ML-r²SCAN+rVV10 gives the C49-structured TiSi2 (001)/Pd (001) interface a spacing of 1.53 Å.

ML-r²SCAN+rVV10 predicts that Tl(0001) on PbF2(110) (fluorite structure) has a spacing of 3.02 Å.

ML-r²SCAN+rVV10 predicts that Sc(0001) on Nb-ended NbB2(0001) (aluminium diboride structure) has a spacing of 2.55 Å.

ML-r²SCAN+rVV10 gives TiN(001) on LiYF4(101) (scheelite structure) a spacing of 1.96 Å.

ML-r²SCAN+rVV10 gives the IrO2 (100)/Sn (100) interface a spacing of 1.52 Å.

ML-r²SCAN+rVV10 predicts that the C54-structured TiSi2 (001)/K (110) interface has a spacing of 2.85 Å.

ML-r²SCAN+rVV10 predicts that the graphite-structured C (0001)/V (110) interface has a spacing of 1.81 Å.

ML-r²SCAN+rVV10 predicts that the tungsten carbide-structured TaN (10−10)/Rh (111) interface has a spacing of 1.97 Å.

ML-r²SCAN+rVV10 gives the TiN (001)/TiAl (101) interface a spacing of 2.09 Å.

ML-r²SCAN+rVV10 predicts that the B2O3 (01−11)/Ni (111) interface has a spacing of 2.01 Å.

ML-r²SCAN+rVV10 predicts that the V-terminated VB2 (0001)/Ba (110) interface has a spacing of 2.89 Å.

ML-r²SCAN+rVV10 gives the corundum-structured In2O3 (0001)/Al3Sc (111) interface a spacing of 1.77 Å.

ML-r²SCAN+rVV10 predicts that the HfSi2 (111)/Ce (111) interface has a spacing of 1.89 Å.

ML-r²SCAN+rVV10 predicts that the ZnO (11−20)/Ir (001) interface has a spacing of 1.96 Å.

ML-r²SCAN+rVV10 predicts that the V2C (111)/Ni (111) interface has a spacing of 1.37 Å.

ML-r²SCAN+rVV10 predicts that the Ta3N5 (011)/CoAl (110) interface has a spacing of 1.10 Å.

ML-r²SCAN+rVV10 gives the BeAl2O4 (101)/Pd (111) interface a spacing of 1.54 Å.

ML-r²SCAN+rVV10 predicts that the MoN (10−11)/CuZn (110) interface has a spacing of 2.00 Å.

ML-r²SCAN+rVV10 gives Re(0001) on BeO(10−10) (wurtzite structure) a spacing of 2.36 Å.

ML-r²SCAN+rVV10 gives the TiAl-terminated Ti3AlC (111)/Cu (001) interface a spacing of 2.02 Å.

ML-r²SCAN+rVV10 predicts that the Li3PO4 (010)/In (101) interface has a spacing of 2.93 Å.

ML-r²SCAN+rVV10 predicts that the Mo-terminated Mo2B (001)/Re (0001) interface has a spacing of 2.24 Å.

ML-r²SCAN+rVV10 gives the quartz-structured SiO2 (0001)/Cu (001) interface a spacing of 3.04 Å.

ML-r²SCAN+rVV10 predicts that the LaOBr (001)/K (110) interface has a spacing of 3.12 Å.

ML-r²SCAN+rVV10 gives Ag(111) on V2C(110) (ζ-Fe2N structure) a spacing of 1.94 Å.

ML-r²SCAN+rVV10 predicts that the BaF2 (111)/Cu3Au (111) interface has a spacing of 2.36 Å.

ML-r²SCAN+rVV10 predicts that CuAu(101) on NiSi2(110) (fluorite structure) has a spacing of 2.02 Å.

ML-r²SCAN+rVV10 predicts that the Ta2Si (101)/AgMg (110) interface has a spacing of 2.11 Å.

ML-r²SCAN+rVV10 gives the Ta2O5 (100)/Ni (001) interface a spacing of 1.68 Å.

ML-r²SCAN+rVV10 predicts that the ZrC (001)/Pt (111) interface has a spacing of 2.14 Å.

ML-r²SCAN+rVV10 predicts that the LiF (110)/Cr (110) interface has a spacing of 2.29 Å.

ML-r²SCAN+rVV10 predicts that V(110) on Sc-ended ScB2(0001) (aluminium diboride structure) has a spacing of 2.55 Å.